Estimates, from a fitted model

# ML-estimated bandgap [electron-volts]; ML-estimated thermal conductivity [W/(m K)]
Sn0.15Ba0.85BiSe3 = 0.80, 0.463
LuCrBrO4 = 1.82, 2.60
InAgMo0.06W1.94O8 = 3.11, 1.90
SiBiSe3 = 0.74, 1.04
NaBTe2 = 1.85, 2.06
ScAsO4 [No. 152] = 5.38, 7.6
AlAg2AsSe4 = 1.72, 0.334
Ba5Hg(Al2Se5)3 = 2.84, 0.55
CsBeSbS3 = 2.60, 0.81
KBr0.73F0.27 = 7.43, 2.32
LiCaB3O6 = 7.12, 2.91
SrFBiSe2 = 0.77, 1.20
Sr2.59La0.41Sn0.63Sb2.37Se8 = 0.97, 0.432
O8RbTa3 [Cmcm] = 4.02, 2.58
Hg3N2 = 0.90, 3.06
Dy2GeMo3S11 = 1.45, 1.96
Cd0.03Ca0.97O [Fm-3m] = 6.55, 14.3
KY0.8Nd0.2S2 = 3.83, 2.97
CaAlInSe4 = 2.80, 0.95
ZnTePtO6 = 2.55, 6.1
Ba2CrNiO6 = 1.20, 2.11
NaGaSn3S8 = 2.35, 1.05
Ga0.68In1.32Se3 = 2.04, 1.07
LiBiSe2 = 0.21, 0.81